Surrogate-model predictions

According to ML-hybrid DFT (HSE06), the Li_Zr-Sc_Zr associate in monoclinic zirconia in P2_1/c, No. 14 (remark: shallow levels aren't counted) has a transition level above valence band (-1/-2) of 1.42 eV.
According to ML-estimated hybrid DFT (HSE06), the Re_Hf-N_i associate in ferroelectric orthorhombic hafnium oxide has a binding energy (positive if they attract) (Re_Hf(+3) + N_i(+2) → Re_Hf–N_i(+5)) of -0.89 eV.
At the ML-estimated hybrid DFT (HSE06) level, the Ca_Ga-Sn_Ga associate in monoclinic gallium oxide shows a binding energy (positive if they attract) (Fermi level at mid-gap) of 0.42 eV.
According to ML-estimated hybrid DFT (HSE06), F on O's site next to S on O's site in θ-Al2O3 in C2/m has a binding energy (positive if they attract) (between neutral defects) of 0.47 eV.